KLiCaNiF6 (Fdd2)
functional: ML-r²SCAN+U
spacing of the two lowest conduction bands in the spin channel of the CBM: 0.01 eV

ordered K2Rb0.5Na0.5RuBr6 (P21/c)
functional: ML-DFT (r2SCAN)
spacing of the two lowest conduction bands in the spin channel of the CBM: 0.00 eV

PuCrFeO6 (P-31c)
functional: ML-r²SCAN+U
spacing of the two lowest conduction bands in the spin channel of the CBM: 0.01 eV

Mn2Al2O7 (R-3)
functional: ML-r²SCAN+U
spacing of the two lowest conduction bands in the spin channel of the CBM: 0.01 eV

GdFr3F6 (I4/m)
functional: ML-DFT (r2SCAN)
spacing of the two lowest conduction bands in the spin channel of the CBM: 0.73 eV

MnCu2KCl8 (P-1)
functional: ML-r²SCAN+U+rVV10
spacing of the two lowest conduction bands in the spin channel of the CBM: 0.82 eV

ordered Cs0.5K0.5NpCO5 (I4cm)
functional: ML-DFT (r2SCAN)
spacing of the two lowest conduction bands in the spin channel of the CBM: 0.02 eV

MoEu2H12Se12O19 (P-1)
functional: ML-r²SCAN+rVV10
spacing of the two lowest conduction bands in the spin channel of the CBM: 0.03 eV

TlV2GeBr6Cl3 (Pna21)
functional: ML-r²SCAN+rVV10
spacing of the two lowest conduction bands in the spin channel of the CBM: 0.01 eV

C6H12CuN8O4 (P-1)
functional: ML-r²SCAN+rVV10
spacing of the two lowest conduction bands in the spin channel of the CBM: 1.00 eV

VAl2Ac3O9 (P21/c)
functional: ML-r²SCAN+U
spacing of the two lowest conduction bands in the spin channel of the CBM: 0.40 eV

Sr10Mg2Mn3Mo5S30 (P-1)
functional: ML-r²SCAN+U
spacing of the two lowest conduction bands in the spin channel of the CBM: 0.02 eV

MnAsO2 (P1)
functional: ML-r²SCAN+U
spacing of the two lowest conduction bands in the spin channel of the CBM: 0.26 eV

FeMg12Li3O16 (Im-3m)
functional: ML-r²SCAN+U
spacing of the two lowest conduction bands in the spin channel of the CBM: 0.04 eV

IrGa2Se2O10 (C2)
functional: ML-DFT (r2SCAN)
spacing of the two lowest conduction bands in the spin channel of the CBM: 0.74 eV

Pb2CoCa3O9 (F-43m)
functional: ML-r²SCAN+U
spacing of the two lowest conduction bands in the spin channel of the CBM: 0.33 eV

ReO5Co (P21/m)
functional: ML-r²SCAN+rVV10
spacing of the two lowest conduction bands in the spin channel of the CBM: 0.02 eV

Ga2FeCoO6 (C2/c)
functional: ML-r²SCAN+U
spacing of the two lowest conduction bands in the spin channel of the CBM: 0.01 eV

OsTl2I2F4 (C2/m)
functional: ML-r²SCAN+rVV10
spacing of the two lowest conduction bands in the spin channel of the CBM: 0.02 eV

NaBaCe2C4O12Ag (P63/mmc)
functional: ML-r²SCAN+U
spacing of the two lowest conduction bands in the spin channel of the CBM: 0.00 eV

NiZnCaF6 (P-31c)
functional: ML-r²SCAN+U
spacing of the two lowest conduction bands in the spin channel of the CBM: 0.00 eV

CoSrNaH6 (F-43m)
functional: ML-DFT (r2SCAN)
spacing of the two lowest conduction bands in the spin channel of the CBM: 1.02 eV

OsIn3Tl4Br11 (C2/c)
functional: ML-r²SCAN+rVV10
spacing of the two lowest conduction bands in the spin channel of the CBM: 0.09 eV

Ir2PdCs2Se4 (Fmmm)
functional: ML-r²SCAN+rVV10
spacing of the two lowest conduction bands in the spin channel of the CBM: 0.12 eV